Task: estimate the ML-r2SCAN+rVV10 result for CaY2HfSe6 (R-3m) (at 300 K).
Answer: κ_lat (grain size 100 nm) 2.07 W/mK